At the ML-DFT-HSE06 level, ZrNpCl2 (Ama2) shows a predicted band gap of 0.00 eV.
At the ML-r²SCAN+rVV10 level, cubic GaP(100)/rhombohedral BaSiF$_6$(11-20) (remark: this method failed a lab check) shows a work of separation of 0.36 J/m².